Machine-learning estimates, not calculations

compound  space group  system  method  remark  result
wurtzite GaN  P63mc  Ag_Ga-Ge_Ga pair  ML-predicted HSE06  -  fixed-charge binding energy for Ag_Ga(-2) + Ge_Ga(+1) → Ag_Ga–Ge_Ga(-1) 0.98 eV
α-Al2O3  -  Ti_Al-C_i pair  ML-predicted HSE06  shallow levels aren't counted  E(+1/0) − E_VBM 3.93 eV
HfZrO4  Pc  substitutional B on the Zr sublattice next to a Zr vacancy, an ordered alloy  surrogate HSE06  shallow levels aren't counted  location of ε(0/-1) above the valence band edge 1.29 eV
Cu2O  Pn-3m  Hf_int(+2), cuprite  estimated HSE06  -  activation energy for migration 1.02 eV